Machine-learning estimates, not calculations

With surrogate r²SCAN+rVV10, we obtain for tetragonal CdSiAs2(110) covered by trigonal La2O3(0001) a work of separation of 0.71 J/m².
With surrogate r²SCAN+rVV10, we obtain for cubic LaSe(100) covered by orthorhombic BiTi8O7(010) a work of separation of 1.55 J/m².
With surrogate r²SCAN+rVV10, we obtain for hexagonal Cr2AlC(0001) covered by cubic SrHg(111) a work of separation of 2.2 J/m².
Calculations on Re(0001) on OsO2(110) (rutile structure) with surrogate r²SCAN+rVV10 (remark: this method has passed no lab check, and failed one on pairs that react) yield a work of separation of 2.9 J/m².
Calculations on cubic ZnS(111)B covered by bcc W(110) with surrogate r²SCAN+rVV10 (remark: this method failed a lab check: work of separation) yield a work of separation of 2.07 J/m².
Calculations on Fm-3m SrF2(111) on Pm-3m BaSnO3(100) with surrogate r²SCAN+rVV10 yield a work of separation of 0.61 J/m².
Calculations on hexagonal MoSe2(0001) covered by trigonal SiTe2(10-10) with surrogate r²SCAN+rVV10 (remark: this method failed a lab check: work of separation) yield a work of separation of 0.22 J/m².
With surrogate r²SCAN+rVV10, we obtain for trigonal SiO2(10-11) covered by cubic SrTe(100) a work of separation of 1.34 J/m².
Calculations on orthorhombic Sr2Si(100) covered by orthorhombic MgSiN2(010) with surrogate r²SCAN+rVV10 yield a work of separation of 1.19 J/m².
Calculations on rhombohedral Bi(0001) covered by cubic LaNi2(111) with surrogate r²SCAN+rVV10 yield a work of separation of 1.49 J/m².
With surrogate r²SCAN+rVV10, we obtain for P63/mmc Ti(10-11) on R-3m Sr3P2O8(01-12) (remark: this method failed a lab check: work of separation) a work of separation of 1.53 J/m².
Calculations on Fd-3m Si(111) on Cc Cu2SiSe3(010) with surrogate r²SCAN+rVV10 yield a work of separation of 1.58 J/m².
Calculations on P63/mmc Ti2AlN(0001) on P4/mmm CuAu(110) with surrogate r²SCAN+rVV10 yield a work of separation of 4.43 J/m².
With surrogate r²SCAN+rVV10, we obtain for R-3m KNdTe2(10-14) on P31c Si3N4(10-10) a work of separation of 1.35 J/m².
With surrogate r²SCAN+rVV10, we obtain for orthorhombic GeAsSe(001) covered by B2 TbMg(100) (remark: this method failed a lab check: work of separation) a work of separation of 2.71 J/m².
Calculations on orthorhombic ScAlO3(100) covered by orthorhombic LiB3O5(100) with surrogate r²SCAN+rVV10 yield a work of separation of 2.26 J/m².